Machine-learning estimates, not calculations

## α-alumina, substitutional C impurity at the O site complexed with the Al vacancy
ML-estimated hybrid DFT (HSE06) results
remark: shallow levels aren't counted
ε(−4/−5) − Ev: 5.64 eV

## 4H-silicon carbide, substitutional P impurity at the Si site complexed with a substitutional Y impurity at the C site
surrogate hybrid DFT (HSE06) results
remark: shallow levels aren't counted
ε(+1/0) − Ev: 1.44 eV

## alpha-quartz silica in #154, substitutional Ga impurity at the Si site complexed with a substitutional Re impurity at the Si site
estimated hybrid DFT (HSE06) results
remark: shallow levels aren't counted
ε(0/−1) − Ev: 5.31 eV

## gallium nitride, substitutional Mg impurity at the Ga site complexed with interstitial O
surrogate hybrid DFT (HSE06) results
remark: shallow levels aren't counted
ε(0/−1) − Ev: 1.19 eV

## baddeleyite-type hafnium oxide, Hf vacancy complexed with interstitial Cr
surrogate hybrid DFT (HSE06) results
remark: shallow levels aren't counted
ε(+3/+2) − Ev: 0.41 eV